Compound & Space group & Theory & Result \\
\hline
F-43m ZnSe(110) on P42/nmc HfO2(101), fit 3 & - & ML-r2SCAN+rVV10 with HSE06 band edges & valence band step from the substrate to the film 2.63 eV \\
GdInMoO$_{6}$ & P312 & ML-DFT (r2SCAN) & m$_{e}$* 0.91 m0 \\